# Approximate values from a learned model for possibly hypothetical materials (not simulated directly)

ML-r²SCAN with HSE06 band edges run on indium borate (InBO3) (R-3c), substitutional vanadium impurity at the indium site, in the growth that favours it most (remark: further charges may be stable) finished: formation energy with the Fermi level at midgap = 0.28 eV